This document contains no calculations or measurements, only machine-learned estimates of what each named method would give. Some random noise has been added.

Checked the estimated DFT-r2SCAN dopant segregation energy for the Sc3In/silicon(110) heterointerface hosting the P_Si substitutional defect (remark: an idealized interface) and got -1.0 eV.
For reference, the estimated DFT-r2SCAN segregation energy (minimum dopant energy over interface sites minus its energy within the semiconductor) for Ta2Co on silicon(100) with one Ge atom in place of a host Si atom at the interface (remark: an idealized interface) is about -0.07 eV.
Within the estimated DFT-r2SCAN approximation, the segregation energy per atom (most stable interface position minus a position inside the semiconductor) for one H atom in an interstitial position at the germanium(111) face beneath a layer of Mo3Ge (remark: an idealized interface) takes the value about -1.1 eV.
Next is the Bi_Si substitutional defect in the interfacial region of iridium oxide/silicon(111) (remark: an idealized interface), where estimated DFT-r2SCAN puts the interface segregation energy at about -1.8 eV.
For the best-site segregation energy (interface minus semiconductor interior) of Sn on a host lattice site at the interface of NiGa on germanium(100) (remark: an idealized interface), estimated DFT-r2SCAN yields -0.16 eV.
Estimated solute segregation energy (energy with the dopant at its preferred interface site less that with it in the semiconductor) for the ZrMo2 (relaxed from COD 1522745)/silicon(100) heterointerface hosting interstitial Na (remark: an idealized interface) (estimated DFT-r2SCAN): -1.5 eV.
What does estimated DFT-r2SCAN give for the best-site segregation energy (interface minus semiconductor interior) of B occupying one Ge site at the interface that germanium(100) forms with yttrium (remark: an idealized interface)? about -0.6 eV.
Within the estimated DFT-r2SCAN approximation, the dopant segregation energy (best interface site relative to the semiconductor interior, negative if the interface is preferred) for the Sc3Si5/SiGe(110) heterointerface hosting a single Zn atom replacing Si (remark: an idealized interface) takes the value -1.1 eV.
We report the estimated DFT-r2SCAN best-site segregation energy (interface minus semiconductor interior) for interstitial Hf located at the silicon(100)/gadolinium boundary (remark: an idealized interface) as -1.9 eV.
Question: For Na at an interstitial site at the interface between La5Si3 and silicon(100) (remark: an idealized interface), what is the interface segregation energy in estimated DFT-r2SCAN? Answer: -1.2 eV.
Our estimated DFT-r2SCAN estimate of the bulk-to-interface segregation energy for one B atom in place of a host Si atom at the interface between Zr5Ge3 and silicon(100) (remark: an idealized interface) is about -1.2 eV.
